Calculated results with some random noise added

approximate HSE06 hybrid DFT run on wurtzite gallium mononitride (#186), diffusion of interstitial boron, singly positive finished: energy barrier for migration within the (0 0 1) plane = 1.18 eV
approximate r2SCAN meta-GGA run on θ-aluminum(III) oxide (#12), diffusion of interstitial argon, net charge 0 finished: migration barrier E_m in the [0 1 0] direction = 0.65 eV
approximate HSE06 hybrid DFT run on ZrO2 (P21/c), Hf migration by the vacancy mechanism, monoclinic, on Zr's site, paired with a vacancy of Zr, charge -4 finished: migration barrier E_m in the [0 0 1] direction = 2.95 eV
approximate HSE06 hybrid DFT run on rhombohedral yttrium oxide fluoride (#166), diffusion of interstitial sodium, singly positive finished: energy barrier for migration within the (0 0 1) plane = 3.41 eV
approximate HSE06 hybrid DFT run on rutile tin(IV) oxide (#136), diffusion of interstitial zirconium, net charge +4 finished: migration barrier E_m in the [0 0 1] direction = 1.13 eV
approximate r2SCAN meta-GGA run on CaF2 (Fm-3m), Pd migration by the interstitial mechanism, fluorite-type, charge +2, unpaired electrons: 2 (remark: r2SCAN's barrier changed by -0.37 eV from the smaller supercell to the larger, so it may not be converged in the cell's size) finished: migration energy (E_m) for three-dimensional transport = 2.54 eV
approximate r2SCAN meta-GGA run on 4H-carborundum (#186), diffusion of interstitial palladium, net charge 0 finished: energy barrier for migration within the (0 0 1) plane = 0.87 eV
approximate r2SCAN meta-GGA run on ordered zinc-blende Si0.5Ge0.5 (#216), diffusion of interstitial magnesium, doubly positive finished: migration energy (E_m) for three-dimensional transport = 1.01 eV
approximate HSE06 hybrid DFT run on orthorhombic disilicon dinitride oxide (#36), diffusion of interstitial fluorine, singly negative finished: migration barrier E_m in the [0 0 1] direction = 1.19 eV
approximate r2SCAN meta-GGA run on ordered crystalline indium gallium zinc oxide (#10), diffusion of interstitial nitrogen, triply positive finished: migration barrier E_m in the [0 1 0] direction = 0.9 eV
approximate r2SCAN meta-GGA run on ZnS (F-43m), Mn migration by the interstitial mechanism, zinc-blende, charge +2, unpaired electrons: 5 finished: migration energy (E_m) for three-dimensional transport = 1.28 eV
approximate HSE06 hybrid DFT run on ZnO (P63mc), Li migration by the interstitial mechanism, wurtzite, charge +1 finished: migration barrier E_m in the [0 0 1] direction = 1.04 eV